Machine-learning estimates, not calculations

When the K_Hf-Sr_Hf pair in HfZrO4 in Pc (an ordered alloy) is calculated with ML-predicted HSE06 (remark: shallow levels aren't counted), the transition level above valence band (-3/-5) is 2.16 eV. When B on Hf's site next to Ta on Hf's site in monoclinic HfO2 is calculated with surrogate HSE06 (remark: shallow levels aren't counted), the -1/-2 ionization level above the VBM is 5.07 eV. We ran surrogate HSE06 on N on C's site next to interstitial Cu in 4H-SiC and found that its complex binding energy, N_C(+1) + Cu_i(-1) → N_C–Cu_i(0) is 1.1 eV. When a complex of the Lu_Al substitutional defect and the S_O substitutional defect at nearest-neighbour separation in α-Al2O3 is calculated with estimated HSE06, the binding energy of the 0 complex is 0.09 eV. When the Lu-on-Ge substitution with F at an interstitial site as its nearest neighbour in diamond-cubic Ge in Fd-3m is calculated with surrogate HSE06 (remark: shallow levels aren't counted), the thermodynamic charge transition level (0/-2) from the valence band is 0.53 eV. When a complex of a Na_Ge substitution and an extra, interstitial F atom in SiGe, ordered as zinc blende (the real alloy is random) is calculated with surrogate HSE06 (remark: shallow levels aren't counted), the E(-1/-2) − E_VBM is 0.8 eV. We ran estimated HSE06 on P in place of one Si atom beside Lu replacing a Si atom in HfSiO4 in I41/amd (remark: shallow levels aren't counted) and found that its (0/-2) level measured from the valence band maximum is 5.92 eV. We ran ML-HSE06 on a nearest-neighbor pair of a Cu_i interstitial and phosphorus replacing a tin atom in rutile SnO2 and found that its energy gain upon P_Sn(+1) + Cu_i(+3) → P_Sn–Cu_i(+4) is -0.26 eV. We ran estimated HSE06 on a complex of the Na_i defect and Si occupying one Al site at nearest-neighbour separation in 2H-AlN (remark: shallow levels aren't counted) and found that its energy of the +2/0 transition below the conduction band bottom is 1.07 eV.